Estimates, from a fitted model

ML-estimated fundamental gap [eV]
ZnFe₂B₂O₆, 3.1
B₀.₉₉Br₀.₀₁N (P6̄m2, #187), 6.0
ZnCu₂SnSe₂O₂, 1.1
Nd₂CN₂O₂, 4.2
Tl₆OI₄, 2.0
K₁₀Zn₄Si₄S₁₇, 3.9
cadmium gallium indium oxide CdGa₁.₉₅In₀.₀₅O₄ (Fd3̄m, #227), 3.5
Cu₀.₆₇₅Ga₀.₆₂Ge₀.₃₆₅S₀.₆Te₁.₄, 0.9
rubidium zirconium chromium sulfide RbZrCrS₄, 1.2
Tb4BSb3S12, 1.9
yttrium manganese platinum fluoride YMnPtF₉, 2.9
LuAlTe3, 1.4
Tb3Lu2Zn3P5O11, 2.0
Na₂AgSiSe₄, 2.3
rubidium potassium lutetium oxide Rb₀.₈₅K₀.₁₅LuO₂, 5.6
Rb₅Gd₂Y₃Hg₃Se₁₃, 2.3
thallium tin bromide Tl₄SnBr₆, 2.6
CsSnCl₀.₅Br₂.₅, 1.9
Na₂Sr₂Al₂CrO₉, 2.6
magnesium germanium arsenide (MgGeAs₂), 1.5
Sr₃DySbSe₆, 1.7
KHgSbO₃ (P2₁/c, #14), 2.8
K₂Zn(SeO₃)₂, 5.1
silver scandium sulfide AgScS₂, 2.1